Estimated by a model fitted to DFT

Q: What does ML-estimated r²SCAN+rVV10 give for Fm-3m Ir(111) on I4/mcm Pt3Ge(211)?
A: The interfacial work of separation is 3.89 J m-2.

Task: estimate the ML-estimated r²SCAN+rVV10 result for Fd-3m ScNi2(100) grown on Pbam Y4C5(010).
Answer: interfacial work of separation 3.3 J m-2

Task: estimate the ML-estimated r²SCAN+rVV10 result for Pbam Y4C5(100) on R-3 Ba2BiSbO6(10-11) (remark: this method failed a lab check: work of separation).
Answer: interfacial work of separation 1.58 J m-2

Q: What does ML-estimated r²SCAN+rVV10 give for Fm-3m HfC(100) grown on Fm-3m Pt(111)?
A: The interfacial work of separation is 3.69 J m-2.